Estimated by a model fitted to DFT

According to ML-HSE06, Be migration by the interstitial mechanism in GaP [F-43m] (zinc-blende, charge +2) has a migration barrier of 0.75 eV.
According to estimated HSE06, one Hf atom in place of a host Si atom immediately neighbouring the Fe interstitial in α-quartz SiO2 (remark: shallow levels aren't counted) has a transition level for +2/+1 relative to the VBM of 1.52 eV.
At the estimated HSE06 level, C at a site normally held by O immediately neighbouring a vacancy left by a missing Mg atom in MgO [Fm-3m] shows a binding energy (positive if they attract) (C_O(+6) + v_Mg(-2) → C_O–v_Mg(+4)) of 5.57 eV.
According to ML-predicted HSE06, the F_C-Cl_i complex in 4H-SiC (remark: shallow levels aren't counted) has a ε(+2/+1) referenced to the valence band edge of 1.89 eV.
At the estimated HSE06 level, a silicon atom occupying a gallium site paired with a Li_i interstitial in beta-Ga2O3 [C2/m] shows a binding energy with pair and constituents neutral of -0.36 eV.
At the ML-predicted HSE06 level, Y at an interstitial site and substitutional Zr on the Y site on neighbouring sites in bixbyite Y2O3 (remark: shallow levels aren't counted) shows a thermodynamic charge transition level (+1/0) from the valence band of 5 eV.
According to surrogate HSE06, the C_Ti-Zn_Ti pair in anatase TiO2 has a binding energy for E_F pinned at the host's own trapped hole's level of 0.83 eV.
At the estimated r2SCAN level, the Y interstitial, q = +3 in BN (zinc-blende) shows a migration barrier of 2.56 eV.
At the estimated HSE06 level, Au on the C sublattice and Mn at a site normally held by C on neighbouring sites in C [Fd-3m] (remark: shallow levels aren't counted) shows a thermodynamic 0/-1 level above the valence band of 2.76 eV.
According to surrogate HSE06, C on Al's site next to interstitial C in alpha-Al2O3 [R-3c] has a charge-neutral pair binding energy of 4.63 eV.
According to ML-HSE06, the nearest-neighbour configuration of one Co atom in an interstitial position and Ag on the Si sublattice in diamond cubic Si [Fd-3m] (remark: shallow levels aren't counted) has a transition level for +1/0 relative to the VBM of 0.39 eV.
According to ML-r2SCAN, Mn interstitial with charge +4 in HfO2 (monoclinic) has an activation energy for migration of 2.64 eV.
At the ML-estimated r2SCAN level, the -1 state of P substituting O and migrating via a O vacancy in HfSiO4 [I41/amd] (zircon-type) shows a diffusion barrier of 3.94 eV.
According to ML-predicted HSE06, Nb on Zr's site next to Se on O's site in monoclinic ZrO2 (remark: shallow levels aren't counted) has a +5/+3 level relative to the VBM of 0.74 eV.
According to ML-HSE06, a nearest-neighbor pair of a Mn_Zn substitution and calcium at a zinc site in wurtzite ZnO has a binding energy (positive if they attract) (Ca_Zn(0) + Mn_Zn(0) → Ca_Zn–Mn_Zn(0)) of 0.08 eV.
According to estimated HSE06, the nearest-neighbour pair of the Cu-on-Sc substitution and substitutional Hf on the Sc site in bixbyite Sc2O3 has a defect-pair binding energy for Cu_Sc(-2) + Hf_Sc(+1) → Cu_Sc–Hf_Sc(-1) of 0.75 eV.
At the estimated HSE06 level, Cu on Ga's site next to interstitial vanadium (V, which isn't a vacancy) in wurtzite GaN [P63mc] shows an E_bind (positive means attraction) for (Cu_{Ga}-vanadium_{i})[2+] formed from Cu_{Ga}[1-] + vanadium_{i}[3+] of 2.63 eV.
At the ML-predicted HSE06 level, a complex of the Re_In substitutional defect and the Be-on-In substitution at nearest-neighbour separation in bixbyite In2O3 shows a binding energy (positive if they attract) (Be_In(-1) + Re_In(+3) → Be_In–Re_In(+2)) of 1.46 eV.
According to ML-estimated HSE06, antimony on the aluminum site beside arsenic substituting for nitrogen in wurtzite AlN has a neutral binding energy of 0.71 eV.
At the ML-estimated HSE06 level, Si in interstitial configuration carrying total charge +4 in CdTe (zinc-blende) shows an activation energy for migration of 1.3 eV.
According to surrogate HSE06, diffusing Sr interstitials carrying total charge +2 in Hf0.5Zr0.5O2 in hafnia's polar orthorhombic form, with Hf and Zr in alternate (001) planes has a migration barrier of 1.99 eV.
According to ML-estimated HSE06, a single N atom replacing O as a nearest neighbour of one Ni atom in an interstitial position in Cu2O [Pn-3m] has a binding energy of the complex formed via N_O(0) + Ni_i(+1) → N_O–Ni_i(+1) of 1.17 eV.
At the surrogate HSE06 level, the Ge_Ga-La_Ga pair in crystalline InGaZnO4, with Ga and Zn ordered in rows shows a binding energy (positive if they attract) (Ge_Ga(+1) + La_Ga(0) → Ge_Ga–La_Ga(+1)) of 0.1 eV.
At the estimated HSE06 level, substitutional O on the P sublattice beside an As atom occupying an In site in zinc-blende InP (remark: shallow levels aren't counted) shows a ε(0/-1) − E_V of 1.31 eV.